Surrogate-model predictions for known or invented materials

## YGaO2Se in Cmc21, neutral Se vacancy, Se-rich
ML-r²SCAN results
formation energy E_f: 3.4 eV

## Mg2InSbN4 in Pc, neutral vacant antimony site (VSb), μ_Sb at the Sb-rich limit
ML-r²SCAN results
formation energy E_f: 5.8 eV

## Ti7Ni3 in P6_3mc, neutral vacant nickel site (VNi), μ_Ni at the Ni-rich limit
ML-r²SCAN results
formation energy E_f: 2.1 eV

## BaEuGa4O8 in Imm2, neutral vacant oxygen site (VO), μ_O at the O-rich limit
ML-r²SCAN results
formation energy E_f: 3.9 eV

## Li2Co4TeMo2O12 in P2/c, neutral vacant oxygen site (VO), μ_O at the O-rich limit
ML-r²SCAN results
formation energy E_f: 3.1 eV

## BaCd3Si2W in F-43m, neutral vacant barium site (VBa), μ_Ba at the Ba-rich limit
ML-r²SCAN results
formation energy E_f: 2.5 eV

## Ag5Au3Si2 in Imma, neutral vacant silver site (VAg), μ_Ag at the Ag-rich limit
ML-r²SCAN results
formation energy E_f: 0.4 eV

## YInOS2 in Aem2, neutral vacant oxygen site (VO), μ_O at the O-rich limit
ML-r²SCAN results
formation energy E_f: 5.1 eV

## ZnRh2SnO6 in Cm, neutral vacant oxygen site (VO), μ_O at the O-rich limit
ML-r²SCAN results
formation energy E_f: 3.1 eV

## Mg3Sc13Ge10Pt12 in P-1, neutral vacant germanium site (VGe), μ_Ge at the Ge-rich limit
ML-r²SCAN results
formation energy E_f: 2.6 eV

## In3S4 in P-43m, neutral vacant sulfur site (VS), μ_S at the S-rich limit
ML-r²SCAN results
formation energy E_f: 0.8 eV

## Sn2Ge4S7 in R-3m, neutral vacant germanium site (VGe), μ_Ge at the Ge-rich limit
ML-r2SCAN+rVV10 results
formation energy E_f: 0.4 eV

## Mn3GaN in Pm-3m, neutral vacant nitrogen site (VN), μ_N at the N-rich limit
ML-r²SCAN results
formation energy E_f: 1.5 eV

## Sc12Ni6Sn in Im-3, neutral vacant nickel site (VNi), μ_Ni at the Ni-rich limit
ML-r²SCAN results
formation energy E_f: 1.4 eV

## Li2SiTeS2 in Cmc2_1, neutral vacant tellurium site (VTe), μ_Te at the Te-rich limit
ML-r2SCAN+rVV10 results
formation energy E_f: 2.3 eV

## Ca9Al4Ga2O18 in I4/mmm, neutral vacant oxygen site (VO), μ_O at the O-rich limit
ML-r²SCAN results
formation energy E_f: 5.1 eV

## AgZnInTe3 in Cm, neutral vacant silver site (VAg), μ_Ag at the Ag-rich limit
ML-r2SCAN+rVV10 results
formation energy E_f: 0.3 eV

## BiCuRuO5 in C2/c, neutral vacant oxygen site (VO), μ_O at the O-rich limit
ML-r²SCAN results
formation energy E_f: 1.9 eV

## Mg2GeSe4 in Imma, neutral vacant magnesium site (VMg), μ_Mg at the Mg-rich limit
ML-r²SCAN results
formation energy E_f: 4.0 eV

## Sc3ZrAu4 in R-3m, neutral vacant scandium site (VSc), μ_Sc at the Sc-rich limit
ML-r²SCAN results
formation energy E_f: 1.9 eV

## Ta3GeAs2 in P63/mmc, neutral As vacancy, As-rich
ML-r²SCAN results
formation energy E_f: 2.7 eV

## CaUO4 in Cmmm, neutral vacant oxygen site (VO), μ_O at the O-rich limit
ML-r²SCAN results
formation energy E_f: 4.3 eV

## YTi2N3 in Immm, neutral N vacancy, N-rich
ML-r²SCAN results
formation energy E_f: 3.3 eV

## Cr2AsPSe2 in P-1, neutral vacant arsenic site (VAs), μ_As at the As-rich limit
ML-r2SCAN+rVV10 results
formation energy E_f: 1.8 eV

## Sc4As in R-3m, neutral vacant scandium site (VSc), μ_Sc at the Sc-rich limit
ML-r²SCAN results
formation energy E_f: 1.5 eV

## TiSbSe in C2/m, neutral vacant titanium site (VTi), μ_Ti at the Ti-rich limit
ML-r2SCAN+rVV10 results
formation energy E_f: 2.8 eV

## YAsTe in Pnma, neutral vacant tellurium site (VTe), μ_Te at the Te-rich limit
ML-r2SCAN+rVV10 results
formation energy E_f: 2.8 eV

## IrZn2Si in P6_3/mmc, neutral vacant iridium site (VIr), μ_Ir at the Ir-rich limit
ML-r²SCAN results
formation energy E_f: 2.9 eV

## Hf2Zr5Ti4As4N3 in R-3m, neutral vacant arsenic site (VAs), μ_As at the As-rich limit
ML-r²SCAN results
formation energy E_f: 3.8 eV

## In4SiSb2Te in I-42m, neutral vacant antimony site (VSb), μ_Sb at the Sb-rich limit
ML-r2SCAN+rVV10 results
formation energy E_f: 2.6 eV

## BaLa2Te4 in Pnma, neutral Te vacancy, Te-rich
ML-r2SCAN+rVV10 results
formation energy E_f: 3.8 eV

## SrHf4P6 in C2/m, neutral vacant phosphorus site (VP), μ_P at the P-rich limit
ML-r²SCAN results
formation energy E_f: 2.6 eV